Machine-learned estimates follow: all values approximate what the named method would give, and none is a calculation or measurement. Some random noise has been added.

Checked the ML-HSE06 incremental interstitial binding energy for the complex formed when one Ru atom in an interstitial position joins a single Bi4V defect in Si (Fd-3m) (remark: all defects neutral) and got 0.85 eV.
Next is SiGe, ordered as zinc blende (the real alloy is random) containing substitutional Fe on the Si site and a single Pd atom replacing Si as nearest neighbours, where ML-HSE06 puts the binding energy (drop in energy from two distant neutral defects to one neutral pair) at 0.30 eV.
The entry for the ErSi/Ge(001) heterointerface hosting an interstitial O atom (remark: an idealized interface) records the ML-r2SCAN segregation energy per atom (most stable interface position minus a position inside the semiconductor) as -2.5 eV.
For a pair of adjacent defects in ZnO (P63mc) comprising As on the O sublattice and Cd substituting for Zn, the pairing energy (isolated neutral defects minus neutral pair, positive if bound) at the ML-HSE06 level of theory is about -0.2 eV.
In the case of Ti at an interstitial site and the Be_Ti substitutional defect side by side in TiO2 (P42/mnm), the binding energy (energy released when two neutral defects form a neutral pair) from ML-HSE06 is 5.4 eV.
